Values estimated by a neural network for real and hypothetical materials (not simulated directly).

We ran ML-r2SCAN+U and HSE06 on Li2VBr4 (Cmmm, no. 65) and found that its εs is 7.7.